Rough figures, taken from calculations and perturbed at random.

If you need the Ec(AgCuS) - Ec(GaSe) for AgCuS (001)/ε-GaSe (0001), approximate r2SCAN+rVV10 with HSE06 band edges gives about 0.2 eV.
The Ec(Ge) - Ec(SiB3) obtained with approximate r2SCAN+rVV10 with HSE06 band edges for Fd-3m Ge(110) on Imma SiB3(110) is 0.08 eV.
Note on YOF (0001)/zinc-blende BN (110): Ec(YOF) - Ec(BN) with approximate r2SCAN+rVV10 with HSE06 band edges is about 0.80 eV.
Question: For P-6c2 BaTiSi3O9(11-20) on Ibam SiS2(100), what is the Ec(BaTiSi3O9) - Ec(SiS2) in approximate r2SCAN+rVV10 with HSE06 band edges? Answer: about -0.46 eV.
Method: approximate r2SCAN+rVV10 with HSE06 band edges; property: Ec(BaB2O4) - Ec(Bi2Te2S); structure: BaB2O4 (11-20)/Bi2Te2S (0001); value: about 4.63 eV.
The Ec(MgWO4) - Ec(SrCaSi) that approximate r2SCAN+rVV10 with HSE06 band edges assigns to MgWO4 (010)/SrCaSi (100) is 0.05 eV.
In the case of ScAlN2 (110) [wurtzite (10-10)]/CaHI (001), the Ec(ScAlN2) - Ec(CaHI) from approximate r2SCAN+rVV10 with HSE06 band edges is 2.23 eV.
Note that the approximate r2SCAN+rVV10 with HSE06 band edges Ec(SrN2O6) - Ec(MgV2O6) for SrN2O6 (111)/MgV2O6 (201) is 1.1 eV.
The Ec(Na3AgO2) - Ec(Bi2SiO5) that approximate r2SCAN+rVV10 with HSE06 band edges assigns to Na3AgO2 (001)/Bi2SiO5 (100) is 0.69 eV.
If you need the Ec(SrCaSi) - Ec(YCuS2) for SrCaSi (001)/YCuS2 (101), approximate r2SCAN+rVV10 with HSE06 band edges gives about 0.16 eV.
Question: For Ta3N5 (110)/ZrSiO4 (110), what is the Ec(Ta3N5) - Ec(ZrSiO4) in approximate r2SCAN+rVV10 with HSE06 band edges? Answer: about -1.11 eV.
Approximate r2SCAN+rVV10 with HSE06 band edges puts the Ec(MgF2) - Ec(PbSe) for MgF2 (100)/PbSe (100) at 2.06 eV.
Approximate r2SCAN+rVV10 with HSE06 band edges Ec(CuAlO2) - Ec(Ba2ZnN2) for rhombohedral CuAlO2 (01-12)/Ba2ZnN2 (001): 1.75 eV.
For a system consisting of NiSi3P4 (102)/ZnPdF6 (01-12), the approximate r2SCAN+rVV10 with HSE06 band edges Ec(NiSi3P4) - Ec(ZnPdF6) is 0.01 eV.
What does approximate r2SCAN+rVV10 with HSE06 band edges give for the Ec(BeSe) - Ec(GeO2) of BeSe (110)/trigonal GeO2 (10-10)? about 0.55 eV.
